These calculated values have been blurred a little, so none is exact.

Approximate DFT (r2SCAN) free energy of segregation to grain boundaries for vanadium in the W matrix (T = 850 K): about -0.11 eV.
In the case of S_Ge or S_Si at the interface between Si and the Si0.75Ge0.25(001) substrate (0.83×10¹⁴ atoms/cm²) (remark: the alloy is an ordered stand-in), the segregation energy (from the interior of Si0.75Ge0.25) from approximate DFT (r2SCAN) is 0.05 eV.
In the approximate hybrid DFT (HSE06) description of the Si0.5Ge0.5/Si(110) interface containing H interstitials (1.19×10¹⁴ atoms/cm²) (remark: the alloy is an ordered stand-in), the partition energy (inside Si0.5Ge0.5 less inside Si) is 0.1 eV.
Q: What is the approximate DFT (r2SCAN) transition level above valence band (+2/0) for interstitial H next to interstitial H in monoclinic ZrO2 (P21/c)? A: 2.1 eV.
Approximate DFT (r2SCAN) | an Ag(Cd)-V(Cd) pair in zinc blende CdTe (remark: Ag_Cd–v_Cd can rearrange into a lower defect) | binding energy (positive if they attract) (Ag_Cd(-1) + v_Cd(0) → Ag_Cd–v_Cd(-1)) | 0.2 eV
For a Hf(Al)-V(N) pair in wurtzite AlN (P6_3mc), the transition level below conduction band (-1/-2) expected from approximate hybrid DFT (HSE06) is about 0.84 eV.
With the approximate DFT (r2SCAN) functional, the binding energy (positive if they attract) (Cl_O(+1) + v_O(+2) → Cl_O–v_O(+3)) for Cl on O's site next to a vacancy of O in alpha-Al2O3 (R-3c) works out to -0.15 eV.
For substitutional O on the As site at the AlAs/GaAs(001) interface (1.56×10¹⁴ atoms/cm²) (remark: a nearly equal site gives another shift), the energy relative to the main interface site (in place of As, in the interior of GaAs) expected from approximate hybrid DFT (HSE06) is 1.03 eV.
The approximate r2SCAN+rVV10 with HSE06 band edges value of the valence offset (film less substrate) for the calcium orthogermanate (100) (Pnma)/bismuth oxyselenide (112) (I4/mmm) interface is about -1.47 eV.
For In for Si in plane 1 (site 1, with 2 Ti and 3 Si as neighbours) at a contact of amorphous Ti0.50Si0.50 on Si, sample 15, the approximate r2SCAN (VASP, relaxed, spin orbit: False) shift of the electron barrier is about -0.02 eV.
Our approximate HSE06 + spin-orbit coupling estimate of the hole barrier from the first layer into the second for the In0.4375Al0.5Ga0.0625As/GaAs1−xSbx (x = 0.375) heterojunction, strained to GaAs (110) is about -0.75 eV.
